# Surrogate-model predictions

[ML-r2SCAN meta-GGA] CsRbPdF6 [P3m1]: spacing of the two lowest CBs = 0.01 eV
[ML-r2SCAN+rVV10] amorphous Ge32Se62Al6 (remark: a learned potential made the glass): mean bond length = 2.383 Å
[ML-r2SCAN+U+rVV10] MgC4Cr2O12 [C2]: D_calc = 3.18 g/cm3
[ML-r2SCAN meta-GGA] Al2BiIn [P-6m2]: v_l = 3.46 km/s
[ML-r2SCAN+U] PdSeInO4 [P4_122]: phonon free energy F_ph(600 K) = -68 meV per atom
[ML-r2SCAN meta-GGA] BaPu2Ni2In2 [R-3m]: electrical resistivity times electron mean free path (ρ·λ) for transport along the best axis = 23.8 ×10⁻¹⁶ Ω m²
[ML-r2SCAN meta-GGA] AgBiMo2O8 [C2/m]: atomisation energy per atom including spin-orbit effects = 4.89 eV per atom
[ML-r2SCAN meta-GGA] La3MgAl8 [R3m]: interband ε_2 at 1.25 eV = 44.4